At the ML-r2SCAN+rVV10 level, amorphous Si72Mg28 oxynitride with 10% N (remark: a learned potential made the glass) shows a formation energy of -2.75 eV/atom.

At the ML-r2SCAN+rVV10 level, a-Ge₂₅.₅Zr₄.₈Bi₃.₇O₆₆ (remark: a learned potential made the glass) shows a formation energy of -1.94 eV/atom.

According to ML-r2SCAN+rVV10, a-Ga₁₇.₃Al₁₃.₁Si₈.₁O₆₁.₆ (remark: a learned potential made the glass) has a formation energy of -2.59 eV/atom.

According to ML-r2SCAN+rVV10, a-In₁₉Zn₁₁.₆Ga₆.₂Sn₄.₆O₅₈.₆ (remark: a learned potential made the glass) has a formation energy of -1.76 eV/atom.

According to ML-r2SCAN+rVV10, a-Ta₁₇.₂Sc₈.₃La₇.₆O₆₆.₉ (remark: a learned potential made the glass) has a formation energy of -3.41 eV/atom.

According to ML-r2SCAN+rVV10, a-GeAsSbTe (atomic ratio Ge:As:Sb:Te = 10:30:5:55) (remark: a learned potential made the glass) has a formation energy of 0.09 eV/atom.

At the ML-r²SCAN level, NiAlZr metallic glass (atomic ratio Ni:Al:Zr = 42:29:29) (remark: a learned potential made the glass) shows a formation energy of -0.45 eV/atom.

At the ML-r2SCAN+rVV10 level, a-SiAsSbTe (atomic ratio Si:As:Sb:Te = 17:47:14:22) (remark: a learned potential made the glass) shows a formation energy of 0.07 eV/atom.

At the ML-r2SCAN+rVV10 level, amorphous Zr74H26 at 2.133 g/cm³ (remark: a learned potential made the glass) shows a formation energy of -0.17 eV/atom.

According to ML-r2SCAN+rVV10, a-Si₂₀.₂B₇.₇Nb₅.₇O₆₆.₃ (remark: a learned potential made the glass) has a formation energy of -2.85 eV/atom.

At the ML-r2SCAN+rVV10 level, a-Ta₂₂.₁Al₉O₆₈.₈ (remark: a learned potential made the glass) shows a formation energy of -3.06 eV/atom.

According to ML-r2SCAN+rVV10, a-Nb₂₀.₃Ta₆.₁Si₂.₆O₇₁.₁ (remark: a learned potential made the glass) has a formation energy of -2.88 eV/atom.

At the ML-r2SCAN+rVV10 level, a-SiBC:H (19 at.% Si, 17 at.% B, 51 at.% C and 13 at.% H, ρ = 1.778 g/cm³) (remark: a learned potential made the glass) shows a formation energy of 0.36 eV/atom.

At the ML-r²SCAN level, ScYTi metallic glass (atomic ratio Sc:Y:Ti = 55:39:6) (remark: a learned potential made the glass) shows a formation energy of 0.14 eV/atom.

According to ML-r2SCAN+rVV10, a-Si₃₁Ge₂.₃O₆₆.₇ (remark: a learned potential made the glass) has a formation energy of -2.88 eV/atom.

According to ML-r2SCAN+rVV10, a-SbSeS (atomic ratio Sb:Se:S = 13:54:33) (remark: a learned potential made the glass) has a formation energy of 0.04 eV/atom.